# ML estimates for materials that may not exist (not simulated directly)

crystal & symmetry & case & method & result \\
\hline
trigonal Al6Mg2SrC6(0001) slab & P-3m1, No. 164 & - & ML-r2SCAN meta-GGA & adsorption energy of H2O calculated with the r²SCAN functional -1.09 eV \\
quaternary Heusler FeCoMnGe(110) slab & - & - & an ML model of the study of adsorption in HSE06+D4 (starting from r2SCAN's structures) & energy of adsorption of CO from the D4-corrected HSE06 hybrid functional -2.48 eV \\
cubic ordered Ta0.25Nb0.75(110) slab & Fm-3m, No. 225 & - & ML-r2SCAN meta-GGA & oxygen adsorption energy calculated with the r²SCAN functional -2.70 eV \\
Pd3Au2Tl2Ge4 & I4/mmm & (001) surface & ML-RPBE & E_ad of Cl using RPBE -0.30 eV \\
monoclinic Ga4Co5Mn(101) slab & C2/m, No. 12 & - & ML-RPBE & RPBE-calculated adsorption energy E_ads for OOH 3.02 eV \\
tetragonal Ga2BeSe4(103) slab & I-42m, No. 121 & - & an ML model of the study of adsorption in HSE06+D4 (starting from r2SCAN+rVV10's structures) & energy of adsorption of CO from the D4-corrected HSE06 hybrid functional -0.75 eV \\
trigonal Zr3SiOs3S9N3(10-13) slab & P-3m1, No. 164 & - & ML-RPBE & RPBE-calculated adsorption energy E_ads for CO -1.43 eV \\
Sr3Ga2Ge3 & Cmcm & (110) surface & an ML model of the study of adsorption in HSE06+D4 (starting from r2SCAN's structures) & energy of adsorption of OH from the D4-corrected HSE06 hybrid functional -1.56 eV \\
tetragonal Rh3ZrYb2(105) slab & I4/mmm, No. 139 & - & ML-RPBE & E_ad of H using RPBE -0.68 eV \\
cubic PtKAs(110) slab & P2_13, No. 198 & - & ML-RPBE & RPBE-calculated adsorption energy E_ads for CO -1.15 eV \\
monoclinic FeLaC(10-1) slab & C2/m, No. 12 & - & ML-RPBE & RPBE-calculated adsorption energy E_ads for OH -1.73 eV \\
tetragonal Sn2Ir2Ce(001) slab & P4/nmm, No. 129 & - & ML-r2SCAN meta-GGA & oxygen adsorption energy calculated with the r²SCAN functional -1.39 eV \\
cubic CPd3O4(211) slab & Pm-3n, No. 223 & - & ML-BEEF-vdW, on RPBE's structures & O adsorption energy (BEEF-vdW) 1.80 eV \\
Hf2Al3C4 & P63/mmc & (10-10) surface & ML-RPBE & E_ad of O using RPBE -1.50 eV \\
B4GeO8 & C2/m & (20-1) surface & ML-r2SCAN meta-GGA & nitrogen adsorption energy calculated with the r²SCAN functional 2.54 eV \\
CaLa2BRuC & R-3m & (10-14) surface & ML-RPBE & RPBE-calculated adsorption energy E_ads for CH3 0.22 eV \\